At the ML-r2SCAN meta-GGA level, InAgYSr (space group F4̄3m) shows an ε″ (interband, 3 eV) of 9.
According to ML-r2SCAN+rVV10, IrPbSc₃ (space group Pm3̄m) has a DOS(EF) of 0.6 per eV per atom.
At the ML-r2SCAN meta-GGA level, HfMgON (space group Fmmm) shows a ρλ of 18 ×10⁻¹⁶ Ω m².
At the ML-r2SCAN meta-GGA level, RhPd2Sn (space group Pnma) shows a hyperbolic spectral bandwidth Δ(ħω) of 0.00 eV.
According to ML-r2SCAN meta-GGA, NbRhPt4 (space group Cmmm) has a volume-normalized absorption cross section of a small nanosphere in water (700–1350 nm) of 3.1 μm²/μm³.
According to ML-r2SCAN shifted to the HSE06 gap, Sn₂CdBeAs₄ (space group I4̄) has a refractive index at a wavelength of 589 nm of 4.3.
At the ML-r2SCAN meta-GGA level, Ru₂₀Sn₃B₆ (space group Fm3̄m) shows an average phonon frequency ⟨ω⟩ of 236 1/cm.
At the ML-r2SCAN meta-GGA level, Sn₄Co₆Ba (space group P6̄m2) shows a spin polarization at EF of -23 %.